Estimates, from a fitted model

ML-estimated bulk modulus [gigapascals]
CsCSAs, 12.8
Pr0.1Ca0.9, 18.6
Au6P5 (C2/c), 78
Mo5GeP2, 244
CsIF4, 14.3
EuCoO3, 177
ZrH3, 116
Cs0.83Fe1.72Te0.08Se1.92, 22.3